Calculated results with some random noise added

We ran approximate HSE06 on P at a C site paired with Si in place of one C atom in 4H-SiC and found that its binding energy (positive if they attract) (between neutral defects) is 0.07 eV.